Properties predicted by machine learning for possibly hypothetical materials (not calculations)

Calculations on U3Ta3V9Ir3W5 in I4/mmm with ML-DFT-r2SCAN yield an Im ε_inter at ħω = 1.25 eV of 45.5.
Calculations on Rb3Ca2PaO6 in C2/m with ML-DFT-r2SCAN yield a predicted min. direct gap of 3.81 eV.
Calculations on LaN(100) on a cubic CdSe(100) substrate with ML-r2SCAN+rVV10 with HSE06 band edges yield an Ec(LaN) - Ec(CdSe) of -0.11 eV.
With ML-DFT-r2SCAN, we obtain for Ag4In5Ga in C2/m an Im ε_inter at ħω = 5 eV of 2.19.
With ML-DFT-r2SCAN, we obtain for AgCa2F5 in Cmcm an energy separation ΔE to the next valence band of 0.003 eV.
With ML-DFT-r2SCAN, we obtain for Y3Co2Sn4 in C2/m an absorption cross section per unit volume of a small sphere in water from 700 to 1350 nm of 5.54 μm²/μm³.
Calculations on La3Zn2Ge2 in Immm with ML-DFT-r2SCAN yield a characteristic Debye temperature Θ of 285 K.
With ML-DFT-r2SCAN, we obtain for Y2Zn5In5NiIr in P4/nmm an Im ε_inter at ħω = 0.75 eV of 46.2.
Calculations on Ag3Pd8Ge2 in Pnma with ML-DFT-r2SCAN yield an Im ε_inter at ħω = 0.5 eV of 89.
Calculations on the (101) face of tetragonal Sr2NiWO6 (from the bulk band edges) with ML-DFT-HSE06 yield an electron affinity (EA) of 1.20 eV.
With ML-DFT-r2SCAN, we obtain for Y8Sc23RuO48 in P21/c a vibrational part of the static dielectric constant of 14.8.
Calculations on ScTa6Al2ZnIn4 in P4/mmm with ML-DFT-r2SCAN yield a cohesive energy with SOC of 4.89 eV per atom.
Calculations on NaMn3AlCd11In2 in C2 with ML-DFT-r2SCAN yield a ratio of bulk modulus to shear modulus of 2.38.
Calculations on Sr2La3Nb3O13 in P63/m with ML-r2SCAN+U yield an elastic modulus of 143 GPa.
With ML-r2SCAN shifted to the HSE06 gap, we obtain for RbCaH3 in Pm-3m an ideal PCE at 0.5 μm absorber thickness (direct transitions only) of 0.0 %.
Calculations on Nb3MoB4 in R-3m with ML-DFT-r2SCAN yield a second-order elastic constant C44 of 223.6 GPa.